Estimated by a model fitted to DFT

crystal	symmetry	case	method	migration barrier [eV]
zincblende indium monophosphide	-	interstitial Ni diffusion, net charge 0	ML-predicted r2SCAN meta-GGA	0.75
HfO2	Pca21	As migration by the interstitial mechanism, polar orthorhombic, charge +3	estimated r2SCAN meta-GGA	2.33
zincblende zinc monoselenide	-	interstitial As diffusion, net charge 0	ML-r2SCAN meta-GGA	0.58
SiGe	F-43m	Co migration by the interstitial mechanism, ordered zinc-blende, charge +1	surrogate HSE06 hybrid DFT	0.63
garnet Y3Al5O12	-	interstitial Se diffusion, doubly positive	ML-estimated r2SCAN meta-GGA	1.27
zincblende aluminium arsenide	-	interstitial Pd diffusion, singly positive	surrogate r2SCAN meta-GGA	0.41
zircon-type ZrSiO4	-	interstitial La diffusion, triply positive	ML-estimated r2SCAN meta-GGA	1.27
tetragonal zirconium oxide	-	V_Zr-mediated Ga_Zr diffusion, net charge -5	estimated HSE06 hybrid DFT	2.62
fluorite-type calcium difluoride	-	interstitial S diffusion, net charge 0	ML-HSE06 hybrid DFT	0.64
rutile tin(IV) oxide	-	interstitial Fe diffusion, doubly positive	ML-r2SCAN meta-GGA	0.58
hexagonal lanthanum(III) oxide	-	interstitial P diffusion, triply positive	ML-r2SCAN meta-GGA	1.89
SiC	P63mc	N migration by the interstitial mechanism, 4H, charge +3	estimated r2SCAN meta-GGA	1.8